Surrogate-model predictions

ML-r2SCAN+rVV10 gives a Pd(001) coating on TiSi2(001) (C49 type) (remark: this method has passed no lab check, and failed one on pairs that react) a W_sep of 4.7 J m-2.